Estimated by a model fitted to DFT

## Al₆Ge₅(11-20)/yttrium oxyfluoride (01-12)
ML-predicted r2SCAN+rVV10 results
interface separation energy: 1.15 J m⁻²

## barium calcium tungstate (001)/zinc indium selenide (100)
ML-predicted r2SCAN+rVV10 results
interface separation energy: 0.42 J m⁻²

## YRh₂(100)/cesium chloride (100)
ML-predicted r2SCAN+rVV10 results
remark: this method failed a lab check: work of separation
interface separation energy: 0.7 J m⁻²

## Y₄C₅(100)/platinum monogermanide (001)
ML-predicted r2SCAN+rVV10 results
interface separation energy: 2.33 J m⁻²

## nickel(001) deposited on titanium dioxide (110) (brookite structure)
ML-predicted r2SCAN+rVV10 results
remark: this method failed a lab check: a work of adhesion's change between two substrates
work of interfacial separation per unit area: 1.58 J m⁻²

## titanium ditelluride (0001)/potassium antimonide (0001)
ML-predicted r2SCAN+rVV10 results
remark: this method failed a lab check: work of separation
interface separation energy: 0.53 J m⁻²

## Co₂FeSi(110)/Nb₃Al₂C(110)
ML-predicted r2SCAN+rVV10 results
interface separation energy: 4.42 J m⁻²

## titanium hydride (101)/copper(100)
ML-predicted r2SCAN+rVV10 results
interface separation energy: 2.49 J m⁻²

## Nb₂₁S₈(110)/YCu₅(10-10)
ML-predicted r2SCAN+rVV10 results
interface separation energy: 3.41 J m⁻²

## tetragonal barium titanate (100)/aluminum arsenide (110)
ML-predicted r2SCAN+rVV10 results
interface separation energy: 0.97 J m⁻²

## platinum(111)/ZrRu(110)
ML-predicted r2SCAN+rVV10 results
interface separation energy: 4.76 J m⁻²

## P4/mmm TiAl(110) on P63/mmc Al5C3N(0001)
ML-predicted r2SCAN+rVV10 results
remark: this method failed a lab check: work of separation
interface separation energy: 1.66 J m⁻²

## chromium dioxide (110)/gallium(II) sulfide (0001)
ML-predicted r2SCAN+rVV10 results
remark: this method failed a lab check: work of separation
interface separation energy: 0.48 J m⁻²

## platinum ditelluride (0001)/silica(001) (I-42d)
ML-predicted r2SCAN+rVV10 results
remark: this method failed a lab check: work of separation
interface separation energy: 0.58 J m⁻²

## zirconium ditelluride (0001)/lanthanum bismuthide (100)
ML-predicted r2SCAN+rVV10 results
interface separation energy: 0.62 J m⁻²

## Co₂MnSi(111)/tantalum disilicide (0001)
ML-predicted r2SCAN+rVV10 results
interface separation energy: 4.46 J m⁻²